| crystal | space group | case | functional | remark | result |
|---|---|---|---|---|---|
| Tm8C3S6 | P-31m | C migration by the interstitial mechanism, charge: 1, path: the easiest | ML-r2SCAN+rVV10 on a learned potential's paths | - | migration barrier 1.20 eV |
| I41/amd ScVO4(110) on P63/mmc MoTe2(0001) | - | - | ML-r2SCAN+rVV10 | this method failed a lab check | work of separation 0.29 J/m² |